# Machine-learning estimates for possibly hypothetical materials

We ran ML-r2SCAN+rVV10 on BaSbAu4SO (space group Cc, monoclinic) (at 300 K) and found that its constant-volume volumetric heat capacity ρc_v is 1.72 MJ/(m³ K).

We ran ML-r2SCAN meta-GGA on MgCuGe3 (space group P63/mmc) and found that its best-axis ρλ is 12.9 ×10⁻¹⁶ Ω m².

When ordered Na0.2Rb0.8Au (space group P4/mmm, tetragonal) is calculated with ML-r2SCAN shifted to the HSE06 gap, the Δn(589 nm) is 0.060.

When a-GeSbTe (atomic ratio Ge:Sb:Te = 56:12:32) is calculated with ML-r2SCAN+rVV10 (remark: a learned potential made the glass), the average CN is 3.3.

We ran ML-r2SCAN meta-GGA on Hf3AlZn3CoRh (space group P3m1, trigonal) and found that its degree of transport spin polarisation is 8 %.

We ran ML-r2SCAN meta-GGA on TiAlFe2Pb2S8 (space group Imma, orthorhombic) and found that its energy of the lowest non-ferromagnetic order relative to the ferromagnetic state is -126 meV per magnetic atom.

We ran ML-r2SCAN meta-GGA on CaInNbO5 (space group C2/c, monoclinic) and found that its ΔE to next CB is 0.59 eV.

We ran ML-r2SCAN meta-GGA on Mn2CoAuN (space group Imm2, orthorhombic) and found that its ε2 at 0.5 eV excluding the intraband (Drude) term is 30.1.